Neural-network predictions for materials that may not exist (not first-principles results):

Ra4Se3S (space group Cmmm) by ML-r2SCAN+rVV10 → average electron effective mass 0.42 mₑ
Pm-3m TiRe (100) on P-3m1 HgZn₂As₂ (10-11) by ML-r2SCAN+rVV10 (remark: this method failed a lab check) → work of separation 3.53 J m⁻²
P63/mmc Co(10-11) on Fd-3m MgAl2O4(110) by ML-r2SCAN+rVV10 with HSE06 band edges (remark: this method failed a lab check) → n-type SBH 3.35 eV
triclinic Ag₃SbF₁₂ (space group P-1, triclinic) by ML-r²SCAN (remark: without LO-TO splitting) → highest-frequency Γ mode without LO–TO splitting 639 cm-1
a-Dy₀.₆Y₀.₄O₀.₉₁N₀.₃₉ gate dielectric on 4H-SiC by ML-r2SCAN with hybrid band edges (remark: a learned potential made the glass; this method failed a lab check; 4f levels left out) → conduction band discontinuity (barrier for electrons) -0.34 eV
tetragonal Mg₂ZnGa (space group I4/mcm, tetragonal), (102) facet by ML-r²SCAN → surface energy per unit area 0.75 J m⁻²
Pm-3m ZrRu (100) on a Pm-3m Sr₃BiN (100) substrate by ML-r2SCAN+rVV10 with HSE06 band edges (remark: this method failed a lab check) → n-type SBH 0.44 eV
VTi gate on a-Al₂O₃ by ML-r²SCAN (remark: a learned potential made the glass; this method failed a lab check) → effective work function of the metal on the dielectric 3.73 eV
Cs4NaAgSbF14 (space group R3m), Cs and Na on each other's sites, charge: 0 by ML-r²SCAN → formation energy of a close antisite pair 1.76 eV
1L-MoSi₂N₄ in contact with TaC (100) by ML-r2SCAN+rVV10 with HSE06 band edges (remark: this method failed a lab check) → n-type SBH 0.01 eV
FrBaTeF (space group P4/nmm) by ML-r2SCAN+rVV10 → bulk modulus 24.9 GPa
AgCuSb2Te4 (space group I-4), at 300 K by ML-r2SCAN+rVV10 → isotope-pure lattice thermal conductivity (LTC) 0.93 W/m·K
orthorhombic K₈Al₈H₂₄Se₂₁S₇ (space group Aea2, orthorhombic) by ML-r2SCAN, quasi-harmonic to first order → αV/3 at room temperature (r2SCAN) 29.1 ppm/°C
orthorhombic ordered Sr₀.₇₅Ca₂.₂₅In₂WO₉ (space group Pnma, orthorhombic) by ML-HSE → predicted bandgap energy 4.32 eV
Ag4Zn3Ga (space group P4/mmm), (112) surface by ML-r²SCAN → workfunction 4.53 eV
Cm AlGa₃N₄ (010) [wurtzite (11-20)]/Fm-3m ScN (100) stack by ML-r2SCAN+rVV10 with HSE06 band edges → band offset VBM(AlGa₃N₄) − VBM(ScN) -1.17 eV
In₀.₉₃₇₅Al₀.₀₆₂₅As₀.₅P₀.₅/AlGaSb (Al fraction 0.6875) heterojunction, (001) orientation, at the in-plane lattice constant of InP by ML-HSE06+SOC (remark: this method failed a lab check) → band offset VBM(In₀.₉₃₇₅Al₀.₀₆₂₅As₀.₅P₀.₅) − VBM(Al₀.₆₈₇₅Ga₀.₃₁₂₅Sb) -0.78 eV
Mg11Hg3Se6S8 (space group P21), (001) surface, from the bulk band edges by ML-HSE → IP 6.88 eV
monoclinic ZrTi₅O₁₂ (space group Cm, monoclinic), (111) facet by an ML model of the study of adsorption in HSE06+D4 (starting from r2SCAN+rVV10's structures) → energy of adsorption of CO from the D4-corrected HSE06 hybrid functional -0.53 eV
monoclinic Ca₉FeO₁₀ (space group C2/m, monoclinic) by ML-HSE → predicted bandgap energy 3.55 eV
a-In₀.₈Al₀.₂O₂.₀₆N₀.₂₃ gate dielectric on GaN by ML-r2SCAN with hybrid band edges (remark: a learned potential made the glass; this method failed a lab check) → conduction band discontinuity (barrier for electrons) -0.79 eV
tetragonal Ge₂Au₂In (space group P4/mbm, tetragonal) by ML-r²SCAN → predicted bandgap energy 0.00 eV
P6₃/mmc WSe₂ (0001)/Fm-3m Rb₂TeCl₆ (110) stack by ML-r2SCAN+rVV10 with HSE06 band edges → band offset VBM(WSe₂) − VBM(Rb₂TeCl₆) 1.89 eV
monoclinic Ca₂As₂O₇ (space group C2/m, monoclinic) by ML-r2SCAN+rVV10, averaged at 300 K → mean hole effective mass mh* 3.4 mₑ
orthorhombic ordered Na₁.₅Li₀.₅WMo₂Se₄ (space group Pmm2, orthorhombic) by ML-r²SCAN → effective mass (holes) 1.26 mₑ
orthorhombic ZrTi₂S (space group Cmc2₁, orthorhombic) by ML-vdW-DF3-opt2 → E_f -0.95 eV atom⁻¹
monolayer ZrS2 on TiC(100) by ML-r2SCAN+rVV10 → rigid work of separation 0.63 J m⁻²
P2/c YTaO₄ (010)/P2₁/c BaO₂H₂ (10-1) stack, fit 2 by ML-r2SCAN+rVV10 with HSE06 band edges → band offset VBM(YTaO₄) − VBM(BaO₂H₂) -0.67 eV
monoclinic PbCrSeO₆ (space group C2, monoclinic) by ML-r²SCAN → average electron effective mass 7.9 mₑ
orthorhombic WOsNi₄ (space group P2₁2₁2₁, orthorhombic), (001) facet by ML-r2SCAN+rVV10 → surface energy per unit area 3.00 J m⁻²
orthorhombic Ag₂SnSb (space group Pmmn, orthorhombic) by ML-r2SCAN+rVV10 → E_f 0.06 eV atom⁻¹
NaV(AsO4)2 (space group C2/m) by ML-r²SCAN → effective mass (holes) 3.23 mₑ